Learned estimates of DFT results for materials that may not exist.

## Hf-Ir-Cu compound Hf4IrCu3 (Pmmm), (001) facet
ML-DFT-r2SCAN results
adsorption energy of H2O by r2SCAN: -0.89 eV

## Ti4N3 (titanium nitride) (C2/m), (100) facet
ML-RPBE results
adsorption energy of N by RPBE: -2.88 eV

## Cu3Si (copper silicide) (P63/mmc), (10-10) facet
ML-RPBE results
adsorption energy of N by RPBE: 0.88 eV

## CaCu2GeTe5S13 (Cm), (010) facet
ML-RPBE results
adsorption energy of N by RPBE: 1.60 eV

## Eu3IrC4 (europium iridium carbide) (C2/m), (201) facet
ML-DFT-r2SCAN results
adsorption energy of F by r2SCAN: -2.50 eV

## Ca3La21Co7As21Pd4 (Cmcm), (130) surface
ML-BEEF-vdW, on RPBE's structures results
adsorption energy of H by BEEF-vdW: -0.64 eV

## YRhPdSb (P4/nmm), (001) surface
an ML model of the study of adsorption in HSE06+D4 (starting from r²SCAN's structures) results
adsorption energy of F by HSE06+D4: -2.03 eV

## CsNiS (cesium nickel sulfide) (C2/m), (101) facet
ML-RPBE results
adsorption energy of O by RPBE: 0.66 eV

## Ni5SiBi (P4/mmm), (101) facet
ML-RPBE results
adsorption energy of CO by RPBE: -1.85 eV

## CsMo6S8 (cesium molybdenum sulfide) (R-3), (0001) facet
ML-BEEF-vdW, on RPBE's structures results
adsorption energy of H by BEEF-vdW: 0.21 eV

## Rh-Sn-Fr compound Rh2SnFr (P-6m2), (11-20) facet
ML-RPBE results
adsorption energy of O by RPBE: 0.23 eV

## NiZr6Te8 (nickel zirconium telluride) (P1), (001) facet
ML-RPBE results
adsorption energy of H by RPBE: -0.43 eV

## Tb2Er3S7 (terbium erbium sulfide) (C2/m), (001) facet
ML-RPBE results
adsorption energy of H by RPBE: -0.12 eV

## CaGe3 (calcium germanide) (R-3m), (10-14) facet
ML-RPBE results
adsorption energy of H by RPBE: 0.13 eV

## NaH7C5S2 (P21/c), (10-2) surface
an ML model of the study of adsorption in HSE06+D4 (starting from r²SCAN's structures) results
adsorption energy of O by HSE06+D4: 1.91 eV

## Cu3Si3B2 (R-3m), (0001) facet
ML-DFT-r2SCAN results
adsorption energy of F by r2SCAN: -1.12 eV